All values below are estimates from a machine-learned model of what the named method would give, not calculations or measurements. Some random noise has been added.

What does surrogate r2SCAN give for the relaxed work of separation (cost per unit area of detaching the film, with the impurity on the more favourable face) of an overlayer of Ag(111) on rutile-type RuO2(110) with S at 0.93 monolayer coverage at the buried interface (remark: not checked against measurements)? 0.3 J/m².
In surrogate r2SCAN+rVV10, the film-substrate work of separation (including relaxation, with the impurity remaining on the surface where it is more stable) associated with Cu(111) on ZrO2(101) (tetragonal zirconia structure) with a sheet density of 8.8e14 B atoms per cm² where the two meet (remark: this method failed a lab check: a work of adhesion's change between two substrates) is 1.3 J/m².
The relaxed separation energy per unit area for the interface between Ru(0001) and B-ended ScB2(11-21) (aluminium diboride structure) containing F at an areal density of 8.0 nm^-2 (remark: not checked against measurements), according to surrogate r2SCAN, is about 0.17 J/m2.
When the interface between Sn(100) and wurtzite-type GaN(10-10) containing S at an areal density of 4.3 nm^-2 (remark: this method failed its lab check) is treated with surrogate r2SCAN+rVV10, the interfacial work of separation is 1.31 J/m².
The value we adopt for the surrogate r2SCAN+rVV10 work of separation of Ba(110) in contact with N-ended Ti3AlN(001) (antiperovskite structure) across an interface containing B at a dose of 1.3e15 cm^-2 (remark: this method has passed no lab check, and failed one on pairs that react) is 2.7 J/m2.
Note on W(110) bonded to N-ended TaN(11-21) (ε-TaN structure) with Cl impurities at 1.1e15 cm⁻² in between (remark: not checked against measurements): work of separation with surrogate r2SCAN is 0.56 J/m².
Next is the Pd(001)/ZnO(10-10) (wurtzite structure) stack with 3.6 F atoms per square nanometre between the layers (remark: not checked against measurements), where surrogate r2SCAN puts the impurity-modified work of separation at 0.98 J/m².
For the Ir(001)/Na2O(111) (antifluorite structure) junction incorporating S at 1/2 monolayer coverage (remark: not checked against measurements), the film-substrate work of separation (including relaxation, with the impurity remaining on the surface where it is more stable) expected from surrogate r2SCAN is 0.1 J/m2.
The predicted relaxed separation work (lower of the values for leaving the impurity on the film or on the substrate) for Ga(010) in contact with B-type pentoxide-type Nb2O5(111) across an interface containing 0.62 ML of F (remark: this method failed a lab check: a work of adhesion's change between two substrates), using surrogate r2SCAN+rVV10, is 0.84 J/m2.
The surrogate r2SCAN+rVV10 result for the work of separation of the Au(111)/baryte-type BaSO4(100) interface after the addition of 12.1 B atoms per square nanometre (remark: this method failed a lab check: a work of adhesion's change between two substrates) is 0.8 J/m2.
We consider the interface between Ir(111) and CaWO4(001) (scheelite structure) containing N impurities at 1.3e15 cm⁻² (remark: this method failed a lab check: a work of adhesion's change between two substrates), for which the surrogate r2SCAN+rVV10 relaxed separation work is 0.4 J/m².
Surrogate r2SCAN | Al3Sc(111) in contact with TaN(001) (rock salt structure) across an interface containing 4.2 atoms of S per square nanometre (remark: not checked against measurements) | impurity-modified work of separation | 0.50 J/m2
Here the interfacial work of separation (both surfaces relaxed, impurity retained by the one that binds it more strongly) for Ta(110) in contact with rock salt-type NaCl(001) across an interface containing 5.2 atoms of S per square nanometre (remark: not checked against measurements) is given by surrogate r2SCAN as 0.1 J/m².
If surrogate r2SCAN+rVV10 is used for an interface holding an amount of Cr equivalent to 2/3 ML between Ti(0001) and rutile-type SnO2(110) (remark: this method failed a lab check: a work of adhesion's change between two substrates), the resulting relaxed interfacial work of separation is 5.0 J/m2.
As for a film of Cu(001) on 4H-type SiC(11-20) with 6.5e14 atoms/cm² of Mn at the interface (remark: this method failed its lab check), the work of adhesion (energy per area to part the interface into relaxed surfaces, leaving the impurity where the energy is lower) with surrogate r2SCAN+rVV10 comes out at 3.12 J/m².
Note on Hf-ended HfB2(0001) (aluminium diboride structure) covered first with H at 4.7 atoms per nm² and then with CoAl(110) (remark: this method has passed no lab check, and failed one on pairs that react): relaxed interfacial work of separation with surrogate r2SCAN+rVV10 is 3.58 J/m2.
Modelling the Ag(001)/HfC(001) (rock salt structure) interface after the addition of P at 4.7 atoms per nm² (remark: this method has passed no lab check, and failed one on pairs that react) with surrogate r2SCAN+rVV10, one finds that the relaxed adhesion energy (work per area to split the interface, minimized over which surface keeps the impurity) is 1.4 J/m².
Going by surrogate r2SCAN+rVV10, the work of separation (relaxed separated slabs minus the joined interface, per unit area, with the impurity on its preferred side) for the Re(0001)/wurtzite-type AlN(11-20) junction incorporating 5.0 atoms of F per square nanometre (remark: this method failed its lab check) should be 2.2 J/m2.
